Estimated by a model fitted to DFT

Formula	System	Method	Energy barrier for diffusion (excluding formation) [eV]
Cu2O	interstitial Lu in charge state +3, cuprite	ML-predicted HSE06	0.81